Output of a DFT surrogate for materials that may not exist (not calculations)

When Li solute in hcp Co at 600 K is calculated with ML-r2SCAN, the free energy of segregation to grain boundaries is -0.20 eV.
We ran ML-r2SCAN on Tc in Cu at 800 K and found that its free energy of segregation to grain boundaries is -0.29 eV.
When Tc solute in Cu at 550 K is calculated with ML-r2SCAN, the free energy of segregation to grain boundaries is -0.30 eV.
We ran ML-r2SCAN on Ge solute in Co at 750 K and found that its free energy of segregation to grain boundaries is -0.32 eV.
We ran ML-r2SCAN on Hg solute in Co at 800 K and found that its free energy of segregation to grain boundaries is -0.70 eV.
We ran ML-r2SCAN on O in Co at 550 K and found that its free energy of segregation to grain boundaries is -1.04 eV.
When Tl solute in Cu at 700 K is calculated with ML-r2SCAN, the free energy of segregation to grain boundaries is -0.73 eV.
We ran ML-r2SCAN on Sn solute in Al at 900 K and found that its free energy of segregation to grain boundaries is -0.64 eV.